amorphous Al66La31B3 oxynitride with 39% N
functional: ML-r2SCAN+rVV10
remark: a learned potential made the glass
formation energy: -2.57 eV/atom

amorphous Se94Mg6 oxide
functional: ML-r2SCAN+rVV10
remark: a learned potential made the glass
formation energy: -1.11 eV/atom

melt-quenched amorphous gallium-antimony-tellurium-sulfur (8 at.% Ga, 10 at.% Sb, 52 at.% Te and 30 at.% S)
functional: ML-r2SCAN+rVV10
remark: a learned potential made the glass
formation energy: -0.10 eV/atom

melt-quenched amorphous Si₁₉B₁₇.₈K₅.₅O₃₈.₁N₁₉.₆
functional: ML-r2SCAN+rVV10
remark: a learned potential made the glass
formation energy: -2.09 eV/atom